Every entry in this file is a machine-learned estimate of what the listed functional would return, not a calculated or measured result. Some random noise has been added.

The entry for the Zn_Si substitutional defect where Tm (hcp) meets SiGe(110) (remark: an idealized interface) records the estimated r2SCAN solute segregation energy (energy with the dopant at its preferred interface site less that with it in the semiconductor) as -1.3 eV.
The bulk-to-interface segregation energy that estimated r2SCAN assigns to interstitial vanadium at the interface between TiSi2 and Ge(111) (remark: an idealized interface) is -4.4 eV.
Result for N-ended ε-Fe2N-type Ta2N(-12-11) covered first with S at 1/3 monolayer coverage and then with Li(110) (remark: not checked against measurements), estimated r2SCAN level, work of separation: 1.8 J/m².
For an extra Cl atom between lattice sites at the HfZn2/Si(001) interface (remark: an idealized interface), the segregation energy per dopant atom expected from estimated r2SCAN is -1.8 eV.
Modelling a film of Al3Sc(111) on Al-ended V2AlC(0001) (211 MAX structure) with 4.3 Cl atoms per square nanometre at the interface (remark: not checked against measurements) with estimated r2SCAN, one finds that the relaxed work of separation (impurity left on the energetically preferred surface) is about 0.1 J/m².
For a system consisting of one Ru atom in an interstitial position at the interface of SiGe(001) with an overlayer of C49-TiSi2 (C49) (remark: an idealized interface), the estimated r2SCAN dopant segregation energy (best interface site relative to the semiconductor interior, negative if the interface is preferred) is -2.7 eV.
The neutral-state binding energy obtained with estimated HSE06 for an interstitial F atom adjacent to the Te_O substitutional defect in HfO2 (Pca21) is about 0.8 eV.
Note that the estimated HSE06 pair dissociation energy (energy needed to split the neutral pair into isolated neutral defects) for the Li interstitial immediately neighbouring B at a site normally held by Ge in SiGe (F-43m) is 1.7 eV.
Modelling the B-on-Si substitution next to Ca occupying one Si site in α-quartz SiO2 with estimated HSE06, one finds that the association energy (energy released on pairing, with all species neutral) is about 2.4 eV.
The table lists the estimated r2SCAN solute segregation energy (energy with the dopant at its preferred interface site less that with it in the semiconductor) for Cu at an interstitial site placed at the RhSi (FeSi type)-on-Ge(001) interface (remark: an idealized interface) as -1.5 eV.
With estimated HSE06, the interstitial-to-cluster binding energy for interstitial Zn held at the dopant-decorated vacancy Si2V in Ge (Fd-3m) (remark: all defects neutral) is 4.7 eV.
Entry for SiGe containing the Fe_Si substitutional defect and Pd at a site normally held by Si as nearest neighbours: estimated HSE06 neutral-pair binding energy = 0.4 eV.
